Machine-learning estimates for known or invented materials (not simulated directly):

According to ML-r2SCAN with HSE06 band edges, a tin triphosphide contact to zinc oxide (000-1) (remark: this method failed a lab check) has an n-type SBH of 0.13 eV.
At the ML-r2SCAN meta-GGA level, amorphous Si0.59B0.25Ti0.1Ba0.06Ox (remark: a learned potential made the glass) shows a static dielectric constant ε0 of 5.09.
According to ML-r2SCAN with hybrid band edges, amorphous Dy0.7La0.3O1.5 on GaN (remark: a learned potential made the glass; this method failed a lab check; 4f levels left out) has a CBO (barrier for electrons) of 1.45 eV.
According to ML-HSE06 hybrid DFT, Sn4GeS4Se in R3m has an estimated Eg of 0.47 eV.